* Ge2O3 [Iba2]: ML-r2SCAN+rVV10 bulk elastic modulus 54 GPa
* HYO2 [R-3m]: ML-r2SCAN meta-GGA bulk elastic modulus 99 GPa
* CuHgPS4 [Pna21]: ML-r2SCAN meta-GGA bulk elastic modulus 46 GPa
* CaGe2IrSi [P1]: ML-r2SCAN meta-GGA bulk elastic modulus 103 GPa
* Br15Cl14Ge2Hf7 [C2]: ML-r2SCAN+D4 bulk elastic modulus 12 GPa
* B3Mo3Sc2Se3Sn4 [R3m]: ML-r2SCAN meta-GGA bulk elastic modulus 90 GPa
* Ta11ReGe24 [C222]: ML-DFT (PBEsol) bulk elastic modulus 171 GPa
* AgGa16O37Sn7V2 [Cm]: ML-r2SCAN meta-GGA bulk elastic modulus 75 GPa
* GeNa6S9Si2 [Cmc21]: ML-r2SCAN meta-GGA bulk elastic modulus 29 GPa
* Nd2Se3 (neodymium(III) selenide) [Pcca]: ML-r2SCAN meta-GGA bulk elastic modulus 66 GPa
* LaP2Sc [P-4m2]: ML-r2SCAN meta-GGA bulk elastic modulus 70 GPa
* Au4B [I-42m]: ML-r2SCAN meta-GGA bulk elastic modulus 141 GPa